Estimated by a model fitted to DFT

Crystal	Method	Work of separation [J/m²]
monoclinic YTaO4(001) grown on cubic RuSi(100)	estimated r²SCAN+rVV10	1.28